Estimates, from a fitted model

Columns: ML-estimated high-frequency permittivity; ML-estimated volume per atom V₀ [Å³/atom]
SrFe2Se3: 7.9 23.6
YbDy3Br12: 3.3 33.3
Sr3MgTa2Te9: 10 31.8
Mg3MoN4: 4.9 12.77
Al0.41In0.05Ga0.54N0.97C0.03: 4.7 11.23
In2O5Ti: 4.6 12.19
PrZn4P12: 12 19.14
Sr2Mg2Sm12O22: 4.1 14.19
TiFe2Bi2Te3Se5: 17 25.1
Ti2CdO5: 4.9 12.04
Nb4GeBi2O11: 6.7 13.79
Rb2SeBr6: 4.7 32.4
HfO0.32Se1.68: 8 22.7
Nd3NiFeWO10: 4.9 12.14
Mg0.98Fe0.02O: 3.0 9.32
IrSn0.42Se1.58: 16 19.26